Mo(110) on PbWO4(001) (scheelite structure)
functional: ML-r2SCAN+rVV10 with HSE06 band edges
barrier height Φ_Bn: 1.35 eV

Ga7InP8 (space group F-43m, cubic), P-site vacancy
functional: ML-HSE06
remark: further charges may be stable
trap level E_t − E_v (+/0): 1.21 eV